Machine-learning estimates for real and hypothetical materials (not simulated directly)

- Pa3Fe3CoGe3 [P4/mmm]: ML-r²SCAN, from the Fermi surface average plasma frequency 2.79 eV
- orthorhombic Ti2ZnSi3 [No. 38]: ML-r²SCAN bare plasma frequency ωpl 3.41 eV
- hexagonal Mg3Al3Ga2 [No. 173]: ML-r²SCAN bare plasma frequency ωpl 6.08 eV
- Mg5Mn3 [I4/mcm]: ML-r²SCAN bare plasma frequency ωpl 3.08 eV
- tetragonal Ba3Sr3Mg2Pt24 [No. 119]: ML-r²SCAN bare plasma frequency ωpl 2.79 eV
- hexagonal Ca3Ir3Ge8 [No. 194]: ML-r²SCAN bare plasma frequency ωpl 2.49 eV
- orthorhombic TiSe [No. 62]: ML-r²SCAN unscreened plasma frequency ωp from the r²SCAN functional 1.66 eV
- tetragonal CaPd2Al2 [No. 139]: ML-r²SCAN bare plasma frequency ωpl 6.06 eV
- ErCuGe [P63mc]: ML-r²SCAN bare plasma frequency ωpl 2.05 eV
- tetragonal YCu2Si2B [No. 123]: ML-r²SCAN bare plasma frequency ωpl 4.47 eV
- hexagonal Zr2Ga6Ni5Rh5 [No. 183]: ML-r²SCAN bare plasma frequency ωpl 2.55 eV
- hexagonal BaSrInCu11Sn2 [No. 194]: ML-r²SCAN bare plasma frequency ωpl 3.87 eV